# Machine-learning estimates for possibly hypothetical materials

Ga₄Sb₃PO₁₆ (C2/c) by ML-r2SCAN+U => formation energy from the elements -1.91 eV atom⁻¹
K₃TaO₄ (C2/c), oxygen vacancy (VO) by ML-r2SCAN with HSE06 band edges (remark: further charges may be stable) => (+/0) CTL above the VBM 3.24 eV
Sr₅Ga₆O₁₄ (P2₁/c), nitrogen atom occupying an oxygen lattice site (NO) by ML-HSE06 (remark: further charges may be stable) => (0/-) CTL above the VBM 2.43 eV
Ti(GeO₃)₂ (P2₁/c), interstitial lithium (Liᵢ) by ML-r2SCAN with HSE06 band edges (remark: further charges may be stable) => (+/0) CTL above the VBM 3.81 eV
TaMnCrSeO₈ (P1̄), 300 K by ML-r2SCAN+U => kL (no isotope scattering) 4.1 W/(m·K)
orthorhombic Pd₇Se₄(010) on rhombohedral Sb(0001) by ML-r2SCAN+rVV10 (remark: this method failed a lab check) => work of separation (WoS) 1.37 J m⁻²
AgO on HfO₂ by ML-r2SCAN (remark: a learned potential made the glass) => rigid work of separation 1.33 J m⁻²
Sn(100) on Hf-ended SrHfO3(101) (orthorhombic perovskite structure) by ML-r2SCAN+rVV10 with HSE06 band edges => electron barrier height 2.40 eV
monoclinic Co₂Al₉(101) on orthorhombic SrV₂O₆(100) by ML-r2SCAN+rVV10 (remark: this method failed a lab check) => work of separation (WoS) 1.75 J m⁻²
AsHF₄ (Pbcm) by ML-r2SCAN+rVV10 => K0 14.2 GPa
LaS₃ bilayer by ML-r2SCAN+rVV10 (remark: this method failed a lab check) => reversible work of separation per unit interface area 0.303 J m⁻²
ScIn₃/CdS(0001) by ML-r2SCAN => interfacial energy -0.72 J m⁻²